This document contains no calculations or measurements, only machine-learned estimates of what each named method would give. Some random noise has been added.

Modelling the vacancy-centred NGe2V cluster in Si (Fd-3m) with ML-estimated HSE06, one finds that the total binding energy (fully separated minus clustered, neutral charge states throughout) is about 3.2 eV.
According to ML-estimated HSE06, the pair dissociation energy (energy needed to split the neutral pair into isolated neutral defects) for Ta substituting for Ge and a single vacancy in adjacent positions in the germanium lattice equals about 2.3 eV.
The entry for a single Li interstitial and Pt at a site normally held by Si side by side in SiGe (F-43m) (remark: all defects neutral) records the ML-estimated HSE06 binding energy as about 1.43 eV.
The short answer is that the ML-estimated HSE06 sequential binding energy (energy with which the preformed neutral cluster holds one further neutral interstitial) for the Ru interstitial bound to the vacancy-dopant cluster BiV in germanium is 3.1 eV.
The ML-estimated HSE06 number for the association energy (energy released on pairing, with all species neutral) of the nearest-neighbour configuration of the Ru interstitial and one Hf atom in an interstitial position in Ge is 1.82 eV.
The ML-estimated HSE06 value of the binding energy for SiGe, ordered as zinc blende (the real alloy is random) containing Pt at an interstitial site and the In-on-Ge substitution as nearest neighbours (remark: all defects neutral) is about 1.6 eV.
ML-estimated HSE06 | the Ag_i defect added to a monovacancy with one P substituted in its first shell in Ge | interstitial binding energy (relative to the existing neutral cluster and a distant neutral interstitial, positive if bound) | 4.1 eV
At the ML-estimated HSE06 level, the incremental interstitial binding energy for one W atom in an interstitial position trapped by a vacant site bordered by four P in substitutional positions in Ge (remark: all defects neutral) is 3.81 eV.
In ML-estimated HSE06, the defect-pair binding energy (all species neutral, positive for attraction) associated with a pair of adjacent defects in Si (Fd-3m) comprising substitutional As on the Si site and the W_Si substitutional defect is 1.5 eV.
The ML-estimated HSE06 number for the cumulative binding energy of the SCV complex in Si (remark: all defects neutral) is 3.4 eV.
Here the binding energy (separated minus paired, all defects neutral) for a pair of adjacent defects in Si (Fd-3m) comprising one Sb atom in place of a host Si atom and Na at an interstitial site is given by ML-estimated HSE06 as -0.02 eV.
ML-estimated HSE06 pair stabilization energy (energy saved by combining two neutral defects into a neutral complex) for a complex of the Mn-on-Ge substitution and the Fe_i defect at nearest-neighbour separation in SiGe: 2.2 eV.
